{"formula": "AlGa3Cu2O8", "sg": "P2_1/c, monoclinic", "xc": "ML-r²SCAN", "clamped-ion dielectric permittivity ε(∞)": 4.43}
{"formula": "Cu5Co13O24", "sg": "C2", "xc": "ML-r²SCAN+U", "predicted bandgap [eV]": 0.97}
{"formula": "C8H8AgF3N4O3S", "sg": "P-1, triclinic", "xc": "ML-r²SCAN+rVV10", "formation enthalpy [eV per atom]": -0.41}
{"formula": "Ba2Ge2C3", "sg": "P-31m, trigonal", "xc": "ML-r²SCAN", "bulk modulus B [GPa]": 62}
{"formula": "NaYF4 (001) surface", "sg": "P4/mmm, tetragonal", "case": "from the bulk band edges", "xc": "ML-HSE06", "IP [eV]": 8.62}
{"formula": "Zr6Np3S2N (211) surface", "sg": "Pca2_1, orthorhombic", "xc": "ML-r²SCAN", "work function [eV]": 3.21}
{"formula": "amorphous Nb2O5 on Ge", "xc": "ML-r²SCAN with hybrid band edges", "remark": "a learned potential made the glass; this method failed a lab check", "barrier height for electrons going from Ge to Nb2O5 [eV]": 1.01}
{"formula": "CdHgSi2O6", "sg": "C2/c, monoclinic", "xc": "ML-DD-RSH-CAM with spin-orbit coupling", "predicted bandgap [eV]": 5.32}
{"formula": "Na(110)/corundum-structured Al2O3(01−12) interface", "xc": "ML-r²SCAN+rVV10", "remark": "this method failed a lab check", "work of separation [J/m^2]": 0.76}
{"formula": "VPd4Rh8", "sg": "I4/mmm, tetragonal", "xc": "ML-r²SCAN", "intraband plasma frequency [eV]": 4.85}
{"formula": "Fe", "sg": "Im-3m, cubic", "case": "neutral Vac_Fe defect, iron chemical potential at its upper limit", "xc": "ML-r²SCAN", "defect formation energy [eV]": 1.91}
{"formula": "W", "sg": "Im-3m", "case": "dilute Hf solute", "xc": "ML-r²SCAN", "heat of solution ΔH_sol from the pure element [eV]": -0.17}